Surrogate-model predictions

α-quartz silica, nearest-neighbor $\mathrm{Fe_{i}}$–$\mathrm{P_{O}}$ pair; ML-predicted DFT-HSE06; binding energy (positive if they attract) (between neutral defects) 2.4 eV
wurtzite gallium nitride, nearest-neighbor $\mathrm{Y_{Ga}}$–$\mathrm{P_{N}}$ pair; surrogate DFT-HSE06; binding energy (positive if they attract) (between neutral defects) -0.44 eV
diamond cubic silicon, nearest-neighbor $\mathrm{Co_{i}}$–$\mathrm{N_{Si}}$ pair; estimated DFT-HSE06; binding energy (positive if they attract) (N_Si(-1) + Co_i(+1) → N_Si–Co_i(0)) 1.57 eV
sapphire (alumina), nearest-neighbor $\mathrm{Ni_{i}}$–$\mathrm{Zn_{Al}}$ pair; ML-estimated DFT-HSE06; binding energy (positive if they attract) (Zn_Al(0) + Ni_i(+2) → Zn_Al–Ni_i(+2)) 1.45 eV
beta-Ga2O3 (space group C2/m), Si on O's site next to Zn on Ga's site; estimated DFT-HSE06; binding energy (positive if they attract) (Si_O(+2) + Zn_Ga(-1) → Si_O–Zn_Ga(+1)) 1.29 eV
4H-silicon carbide, nearest-neighbor $\mathrm{C_{i}}$–$\mathrm{Au_{Si}}$ pair; ML-predicted DFT-HSE06; binding energy (positive if they attract) (Fermi level at mid-gap) 2.91 eV
monoclinic hafnium oxide, nearest-neighbor $\mathrm{As_{Hf}}$–$\mathrm{Ag_{Hf}}$ pair; ML-DFT-HSE06; binding energy (positive if they attract) (Ag_Hf(-1) + As_Hf(+1) → Ag_Hf–As_Hf(0)) 0.83 eV
monoclinic ZrO2 (space group P21/c), Ta on Zr's site next to interstitial Mn; ML-predicted DFT-HSE06; binding energy (positive if they attract) (Ta_Zr(+1) + Mn_i(+3) → Ta_Zr–Mn_i(+4)) -0.35 eV